Properties predicted by machine learning for possibly hypothetical materials

With ML-r²SCAN, we obtain for a (11-20) slab of trigonal SrRuBr$_6$ (P3m1) (from the bulk band edges) an ionization energy of 6.27 eV.
Calculations on TiO$_2$ (100) (P4$_2$/mnm) grown on BaMoO$_4$ (001), lattice match 2 with ML-r2SCAN+rVV10 with HSE06 band edges yield a valence-band offset (TiO$_2$ minus BaMoO$_4$) of 1.00 eV.
With ML-r²SCAN, we obtain for cubic CoZr$_6$Br$_{15}$ (Im-3m) (remark: without LO-TO splitting) a highest-frequency Γ mode without LO–TO splitting of 268 cm⁻¹.
Calculations on monoclinic LuHfGe (P2$_1$/m) with ML-r²SCAN yield a plasma frequency ω$_p$ of 2.88 eV.
Calculations on melt-quenched amorphous Si$_{31.1}$B$_{5.9}$O$_{46.6}$N$_{16.4}$ with ML-r²SCAN (remark: a learned potential made the glass) yield a static relative permittivity of 4.63.
Calculations on monoclinic La$_8$Au$_2$Ga (C2/m) with ML-r²SCAN yield an estimated electronic band gap of 0.00 eV.
Calculations on a (101) slab of monoclinic Ba$_3$P$_2$Se$_8$ (P2$_1$/c) (from the bulk band edges) with ML-HSE yield an ionization energy of 5.22 eV.
Calculations on the α-W (100)/MgAs$_4$ (100) interface with ML-r2SCAN+rVV10 with HSE06 band edges (remark: this method failed a lab check) yield a Schottky barrier to the conduction band of 0.86 eV.
Calculations on monoclinic C$_{15}$H$_{12}$Br$_2$O$_3$ (P2$_1$) with ML-r2SCAN+rVV10 yield a m$_h$* of 8.8 m_e.
With ML-r²SCAN, we obtain for melt-quenched amorphous Al$_{39}$Ba$_{2.1}$O$_{56}$N$_{2.9}$ (remark: a learned potential made the glass) a static relative permittivity of 8.9.
Calculations on melt-quenched amorphous In-Mg-Si-O (cation ratio In:Mg:Si = 75:17:8) with ML-r2SCAN+rVV10 (remark: a learned potential made the glass) yield an energy of formation from the elements of -2.05 eV atom⁻¹.
Calculations on orthorhombic MoO(PO$_4$) (P2$_1$2$_1$2$_1$) with ML-HSE yield an electronic dielectric constant of 3.72.
With ML-r²SCAN, we obtain for orthorhombic IrSi$_3$Ge$_3$ (Cmc2$_1$) an E$_{form}$ of -0.07 eV atom⁻¹.
Calculations on orthorhombic Rb$_3$Lu$_2$Br$_9$ (Pnn2) with ML-r2SCAN+U+rVV10 and HSE06 yield an electronic dielectric constant of 2.96.
With ML-r2SCAN+rVV10, we obtain for melt-quenched amorphous germanium-tellurium-sulfur (43 at.% Ge, 37 at.% Te and 20 at.% S) (remark: a learned potential made the glass) a mass density (ρ) of 4.80 g/cm^3.
With ML-HSE06+SOC, we obtain for the SiGe (Ge content 6.25%)/In$_{0.0625}$Al$_{0.4375}$Ga$_{0.5}$As heterojunction on GaAs$_{0.9375}$Sb$_{0.0625}$(001) (remark: this method failed a lab check) a conduction-band offset (In$_{0.0625}$Al$_{0.4375}$Ga$_{0.5}$As minus Si$_{0.9375}$Ge$_{0.0625}$) of 0.86 eV.
Calculations on a (118) slab of tetragonal Er$_2$SnTe (I4$_1$/amd) with ML-r2SCAN+rVV10 yield a work function φ of 3.92 eV.
With ML-r²SCAN, we obtain for rhombohedral GdMnNi$_2$Ir$_2$ (R-3m) a bulk modulus B$_0$ of 179 GPa.
Calculations on amorphous Si59As16Se25 with an ML model of a learned potential yield a mass density (ρ) of 3.52 g/cm^3.
With ML-r2SCAN with HSE06 band edges, we obtain for W$_\text{Bi}$ in monoclinic BiSb$_3$O$_9$ (P2$_1$/m) (remark: further charges may be stable) a (+/0) thermodynamic transition level above the valence band edge of 2.93 eV.
Calculations on RuAsO4 (Cmcm) with ML-r2SCAN+U yield an estimated electronic band gap of 0.67 eV.
Calculations on S and Se on each other's sites in Ti3SeS3 (I4132) (charge: 0) with ML-r²SCAN yield an energy cost of swapping two nearby atoms of 0.11 eV.
Calculations on monoclinic AgCrO$_2$F$_2$ (P2$_1$/m) (T = 300 K) with ML-r2SCAN+U yield an isotopically pure lattice thermal conductivity of 1.90 W/m-K.
Calculations on orthorhombic Hf$_6$Zr$_2$NO (Cmcm) with ML-r²SCAN yield a ρ(300 K) of 62 uOhm cm.
With ML-r²SCAN, we obtain for amorphous In49Si32Hf12W7 oxide (remark: a learned potential made the glass) a static relative permittivity of 11.7.
With ML-HSE, we obtain for monoclinic CsRbBeBr$_4$ (P2$_1$/m) an estimated electronic band gap of 5.77 eV.
Calculations on the GeSn (Sn content 3.125%)/AlAs$_{0.4375}$P$_{0.1875}$Sb$_{0.375}$ heterojunction on GaAs(001) with ML-HSE06+SOC (remark: this method failed a lab check) yield a conduction-band offset (AlAs$_{0.4375}$P$_{0.1875}$Sb$_{0.375}$ minus Ge$_{0.96875}$Sn$_{0.03125}$) of -0.08 eV.
With ML-HSE, we obtain for BaCuFeO3 (I4/mmm) an electronic dielectric constant of 4.86.
With ML-r²SCAN, we obtain for monoclinic Gd$_2$HfB$_4$ (C2/m) a modulus of rigidity (G) of 91 GPa.
With ML-HSE06+SOC, we obtain for the InGaAs (In content 6.25%)/AlGaAs (Al content 50%) heterojunction on InP(001) (remark: this method failed a lab check) a conduction-band offset (Al$_{0.5}$Ga$_{0.5}$As minus In$_{0.0625}$Ga$_{0.9375}$As) of 0.55 eV.
Calculations on a Ta (100) contact to monolayer MoTe$_2$ with ML-r2SCAN+rVV10 with HSE06 band edges (remark: this method failed a lab check) yield a Schottky barrier to the conduction band of 0.67 eV.
With ML-r2SCAN+rVV10, we obtain for rhombohedral silver orthothioantimonite (Ag$_3$SbS$_3$) (R-3) (remark: without LO-TO splitting) a highest-frequency Γ mode without LO–TO splitting of 286 cm⁻¹.